Output of a DFT surrogate for real and hypothetical materials.

With ML-HSE06, we obtain for NaTaWS4 in Pmmn an estimated band gap of 1.53 eV.
Calculations on NiV₂F₁₂ in P-1 with ML-HSE06 yield an estimated band gap of 3.66 eV.